Neural-network predictions (not simulated directly)

ML-PBEsol+U gives CaMgCeO₆ (P312) a birefringence of 0.346.

ML-r2SCAN+U and HSE06 gives GaFe7S10 (R-3) a birefringence of 0.163.

ML-HSE06 predicts that Cs₂V₄As₂P₃O₂₂ (Cm) has a birefringence of 0.121.

ML-HSE06 predicts that K₃InS₃ (C2/m) has a birefringence of 0.105.

ML-HSE06 gives Cd₅Zr₃Sn₂O₁₅ (Cm) a birefringence of 0.025.

ML-HSE06 predicts that AuCuGa₂Se₄ (I4̄2m) has a birefringence of 0.063.

ML-r2SCAN and r2SCAN+rVV10 predicts that SnGeOCl₂ (C2/m) has a birefringence of 0.190.

ML-r2SCAN, of the electrons alone, at long wavelengths predicts that Ge₄Po₅Se₁₈ (P2₁2₁2) has a birefringence of 0.381.

ML-r2SCAN gives CaTb₂S₄ (I4̄2d) a birefringence of 0.017.

ML-HSE06, of the electrons alone, at long wavelengths predicts that HfTe₃O₈ (R3m) has a birefringence of 0.099.

ML-HSE06 gives TlMnBr₃ (Pnnm) a birefringence of 0.047.

ML-r2SCAN, of the electrons alone, at long wavelengths gives BaVO₂(PO₄) (P2₁/c) a birefringence of 0.114.